Within ML-r²SCAN+rVV10 shifted to the HSE06 gap, Rb3Tm2Ag4Br13 in Pn-3 is found to have an absorption threshold for vertical transitions at α = 10 μm⁻¹ of 4.98 eV.